Surrogate-model predictions

formula & theory & work of separation [J/m²] \\
\hline
chalcopyrite MgGeP$_2$(110) grown on rhombohedral NaLuS$_2$(10$\bar{1}$4) & surrogate r2SCAN+rVV10 & 0.7 \\